Values estimated by a neural network for known or invented materials (not calculations):

ML-r2SCAN+rVV10 with HSE06 band edges run on magnesium selenide (MgSe) (Fm-3m), substitutional oxygen impurity at the selenium site (OSe), growth conditions most conducive to defect formation (remark: further charges may be stable) finished: formation energy with the Fermi level at midgap = 1.62 eV
an ML model of the study of a defect (r2SCAN, against HSE06's band edges) run on Bi2Ge3O9 (P63/m), Co on Ge's site (remark: further charges may be stable) finished: defect formation energy E_f (EF at midgap, most favorable chemical potentials) = 1.04 eV
ML-r2SCAN with HSE06 band edges run on nickel dioxide (NiO2) (P2/m), nickel vacancy (VNi), growth conditions most conducive to defect formation (remark: further charges may be stable) finished: formation energy with the Fermi level at midgap = 4.45 eV
an ML model of the study of a defect (r2SCAN+rVV10, against HSE06's band edges) run on Ge2SeS (Pmc21), Ni on Ge's site (remark: further charges may be stable) finished: defect formation energy E_f (EF at midgap, most favorable chemical potentials) = 1.13 eV
ML-r2SCAN+rVV10 with HSE06 band edges run on Li4Zr3S8 (P4132), sulfur-on-lithium antisite (SLi), growth conditions most conducive to defect formation (remark: further charges may be stable) finished: formation energy with the Fermi level at midgap = 1.28 eV
ML-r2SCAN with HSE06 band edges run on Ag3MnO4 (P-43m), manganese vacancy (VMn), growth conditions most conducive to defect formation (remark: further charges may be stable) finished: formation energy with the Fermi level at midgap = 3.37 eV
ML-r2SCAN+rVV10 with HSE06 band edges run on WOTe7Cl5 (Pcca), N on Te's site, in the growth that favours it most (remark: further charges may be stable) finished: formation energy with the Fermi level at midgap = 2.84 eV
ML-r2SCAN with HSE06 band edges run on hafnium disulphide (HfS2) (Pbcn), substitutional aluminum impurity at the hafnium site (AlHf), growth conditions most conducive to defect formation (remark: further charges may be stable) finished: formation energy with the Fermi level at midgap = 0.87 eV